Properties predicted by machine learning:

ML-r²SCAN+rVV10 gives Sr4Ir2CaZn (P-6m2) an elastic constant (C13) of 8 GPa.